Surrogate-model predictions

crystal & method & remark & work of separation [J/m²] \\
\hline
HfSiS(001) [P4/nmm] grown on Cu(110) [Fm-3m] & surrogate r²SCAN+rVV10 & - & 1.4 \\
Ti$_{8}$C$_{5}$(01-12) [R-3m] grown on YZn(111) [Pm-3m] & surrogate r²SCAN+rVV10 & - & 2.5 \\
YIr$_{2}$(100) [Fd-3m] grown on Mo(111) [Im-3m] & surrogate r²SCAN+rVV10 & - & 4.3 \\
I4/mmm NbGa3(001) on P63/mmc Ti3SiC2(0001) & surrogate r²SCAN+rVV10 & - & 4.3 \\
Ta$_{2}$GaC(0001) [P6$_{3}$/mmc] grown on Bi$_{2}$Te$_{2}$S(0001) [R-3m] & surrogate r²SCAN+rVV10 & this method failed a lab check: work of separation & 2.2 \\
Pd(111) [Fm-3m] grown on BaNiF$_{6}$(10-10) [R-3m] & surrogate r²SCAN+rVV10 & this method failed a lab check: work of separation & 0.9 \\
Cu$_{3}$TaS$_{4}$(100) [P-43m] grown on Cu$_{3}$VSe$_{4}$(100) [P-43m] & surrogate r²SCAN+rVV10 & - & 1.2 \\
PdCoO$_{2}$(01-15) [R-3m] grown on Ag(100) [Fm-3m] & surrogate r²SCAN+rVV10 & - & 2.1 \\
interface between Y(0001) and Ta-terminated ε-TaN-type TaN(0001) & surrogate r²SCAN+rVV10 & this method has passed no lab check, and failed one on pairs that react & 4.1 \\
Sn(110) [I4$_{1}$/amd] grown on GeO$_{2}$(100) [P4$_{2}$/mnm] & surrogate r²SCAN+rVV10 & this method failed a lab check: work of separation & 0.4 \\
LaCuO$_{3}$(11-20) [R-3c] grown on CdP$_{2}$(100) [Pna2$_{1}$] & surrogate r²SCAN+rVV10 & this method failed a lab check: work of separation & 2 \\
V(110) [Im-3m] grown on RbN$_{3}$(001) [I4/mcm] & surrogate r²SCAN+rVV10 & this method failed a lab check: work of separation & 2.6 \\
TmMg(100) [Pm-3m] grown on Sr$_{2}$In$_{2}$O$_{5}$(100) [Ima2] & surrogate r²SCAN+rVV10 & this method failed a lab check: work of separation & 4.3 \\
Pd$_{4}$S(110) [P-42$_{1}$c] grown on ZrSe$_{3}$(001) [P2$_{1}$/m] & surrogate r²SCAN+rVV10 & this method failed a lab check: work of separation & 1.4 \\
Zr(0001) [P6$_{3}$/mmc] grown on AlP(100) [F-43m] & surrogate r²SCAN+rVV10 & this method failed a lab check: work of separation & 3 \\
P6/mmm LaGa2(0001) on P-6m2 NbN(10-11) & surrogate r²SCAN+rVV10 & - & 2.7 \\
LaMg$_{3}$(111) [Fm-3m] grown on W$_{2}$B(101) [I4/mcm] & surrogate r²SCAN+rVV10 & - & 3.1 \\
CaMg$_{2}$N$_{2}$(0001) [P-3m1] grown on Xe(111) [Fm-3m] & surrogate r²SCAN+rVV10 & - & 0.2 \\
Tm(0001) [P6$_{3}$/mmc] grown on TaRuSb(110) [F-43m] & surrogate r²SCAN+rVV10 & this method failed a lab check: work of separation & 3.4 \\
Pnma Cr3C2(101) on P63/mmc Mg(0001) & surrogate r²SCAN+rVV10 & - & 2.4 \\
Ti$_{3}$AlC$_{2}$(0001) [P6$_{3}$/mmc] grown on TaN(10-10) [P-6m2] & surrogate r²SCAN+rVV10 & - & 4.4 \\
In(101) on YVO4(110) (zircon structure) & surrogate r²SCAN+rVV10 & this method failed a lab check: a work of adhesion's change between two substrates & 0.4 \\
Pnma IrSi(011) on Pm-3m TmMg(100) & surrogate r²SCAN+rVV10 & - & 3.7 \\
P63/mmc Tl(10-10) on Pm-3m HoTl(110) & surrogate r²SCAN+rVV10 & - & 1.3 \\
interface between La(001) and CaO(110) & surrogate r²SCAN+rVV10 & this method failed a lab check: a work of adhesion's change between two substrates & 1.6 \\
R-3m As(0001) on R-3m RbLuS2(0001) & surrogate r²SCAN+rVV10 & this method failed a lab check: work of separation & 0.3 \\
TlF$_{3}$(101) [Pnma] grown on SiO$_{2}$(100) [P4$_{1}$2$_{1}$2] & surrogate r²SCAN+rVV10 & - & 2.3 \\
Mo$_{2}$N(001) [I4$_{1}$/amd] grown on C(111) [Fd-3m] & surrogate r²SCAN+rVV10 & this method failed a lab check: work of separation & 5.2 \\
Ir$_{4}$Si$_{5}$(001) [P2$_{1}$/m] grown on Th(100) [Fm-3m] & surrogate r²SCAN+rVV10 & - & 3.3 \\
AlN(11-20) [P6$_{3}$mc] grown on NiSi$_{3}$P$_{4}$(100) [I-42m] & surrogate r²SCAN+rVV10 & - & 1.1 \\
HfSi(001) [Pnma] grown on YNbO$_{4}$(010) [C2/c] & surrogate r²SCAN+rVV10 & this method failed a lab check: work of separation & 1.3 \\
Pt(111) on Pd2Si(0001) (Fe2P structure) & surrogate r²SCAN+rVV10 & this method has passed no lab check, and failed one on pairs that react & 3.5 \\